Estimated by a model fitted to DFT

We ran ML-r2SCAN+rVV10 on NbAs₂(001)/AgCl(110) (remark: this method failed a lab check: work of separation) and found that its interfacial work of separation is 1.5 J m⁻².
When P21/m Pt6Si5(001) on Imma MgB7(001) is calculated with ML-r2SCAN+rVV10 (remark: this method failed a lab check: work of separation), the interfacial work of separation is 3.4 J m⁻².
We ran ML-r2SCAN+rVV10 on SrNbO₃(010)/SrGa₄(112) and found that its interfacial work of separation is 1.5 J m⁻².
When Sr(111) bonded to rock salt-structured ZrN(110) is calculated with ML-r2SCAN+rVV10 (remark: this method has passed no lab check, and failed one on pairs that react), the interfacial work of separation is 1.9 J m⁻².
We ran ML-r2SCAN+rVV10 on Im-3m Ta(100) on P21/m Ta2Se3(10-1) and found that its interfacial work of separation is 2.3 J m⁻².
We ran ML-r2SCAN+rVV10 on Fm-3m Ni(111) on Cmcm ZrGe2(010) and found that its interfacial work of separation is 3.7 J m⁻².
We ran ML-r2SCAN+rVV10 on F-43m InP(111)A on P63/mmc Li3P(10-10) and found that its interfacial work of separation is 1.2 J m⁻².
We ran ML-r2SCAN+rVV10 on ScRh₃(110)/CuBr(100) (remark: this method failed a lab check: work of separation) and found that its interfacial work of separation is 1.7 J m⁻².